| Compound | Symmetry | Case | Functional | Remark | Result |
|---|---|---|---|---|---|
| NbW4B6 | Cmmm | - | ML-r²SCAN | - | estimated energy band gap 0.00 eV |
| monolayer SnS₂/Ga(010) | - | - | ML-r2SCAN+rVV10 with HSE06 band edges | this method failed a lab check | n-type Schottky barrier height 0.77 eV |
| glassy Al₀.₄Te₀.₃₄Zr₀.₂₆Ox | - | - | ML-r2SCAN+rVV10 | a learned potential made the glass | formation energy per atom -2.56 eV atom⁻¹ |
| LuN(100)/NiSi₃P₄(100) heterojunction | - | - | ML-r2SCAN+rVV10 with HSE06 band edges | - | E_v(LuN) - E_v(NiSi₃P₄) -0.43 eV |
| interface between YGa and O-terminated diamond(111) | - | - | ML-r2SCAN with HSE06 band edges | this method failed a lab check | n-type Schottky barrier height 4.14 eV |
| Sr6TeSO12 | P21/c | - | ML-r²SCAN | - | α_V/3 at 300 K 11.3 10⁻⁶/K |
| monolayer WSi₂N₄/TaC(100) | - | - | ML-r2SCAN+rVV10 | - | work of adhesion W_adh for rigid separation 0.44 J m-2 |
| Zn3Sc2AsP2 | Cmcm | (001) surface | ML-r²SCAN | - | energy of adsorption of CO (r²SCAN meta-GGA) -0.75 eV |
| HfGa₂O₅ | C2/c | oxygen self-interstitial (Oᵢ) | ML-DD-RSH-CAM | further charges may be stable | (+/0) charge transition level above the VBM 2.35 eV |
| largely disordered Zr₃Ca in contact with a-ZrO₂ | - | - | ML-r²SCAN | a learned potential made the glass; this method failed a lab check | effective gate work function φ_m,eff 3.51 eV |
| KAsO₃NH₃(100) slab | P2₁/c | from the bulk band edges | ML-HSE | - | ionization potential (IP) 6.44 eV |
| Fm-3m Ar(111) on I4/mcm Hf2Ge(211) | - | - | ML-r2SCAN+rVV10 | this method failed a lab check | work of separation 0.21 J m-2 |
| bcc W | - | Ga at infinite dilution | ML-r²SCAN | - | impurity solution energy relative to its pure element 0.75 eV |
| LaScO₃/PbTi₀.₅Sn₀.₅O₃ interface, strained to CaHfO₃ (001) | - | - | an ML model of a dielectric-dependent hybrid+SOC | this method failed a lab check | E_v(LaScO₃) - E_v(PbSn₀.₅Ti₀.₅O₃) -0.83 eV |
| interface between Cu₃Se₂ and AlGaN₂(0001) | - | - | ML-r²SCAN | - | γ_int 1.32 J m-2 |
| In₀.₈₇₅Ga₀.₁₂₅P₀.₆₈₇₅Sb₀.₃₁₂₅/In₀.₅Al₀.₅As₀.₈₇₅Sb₀.₁₂₅ interface, strained to Ge (110) | - | - | ML-HSE06+SOC | this method failed a lab check | E_v(In₀.₈₇₅Ga₀.₁₂₅P₀.₆₈₇₅Sb₀.₃₁₂₅) - E_v(In₀.₅Al₀.₅As₀.₈₇₅Sb₀.₁₂₅) 0.36 eV |